Surrogate-model predictions

Fm-3m Ca(111) grown on C2/m MgV2O6(001) / estimated r2SCAN+rVV10 (remark: this method failed a lab check: work of separation) / work of separation 2.5 J/m²
R-3c RhF3(01-12) grown on P42/mnm SnO2(100) / estimated r2SCAN+rVV10 / work of separation 1.54 J/m²